Estimated by a model fitted to DFT

compound, method, separation work [J m⁻²]
P6/mmm TiB2(0001)/Cmcm CaTi2O4(010) interface, ML-r2SCAN+rVV10, 4.35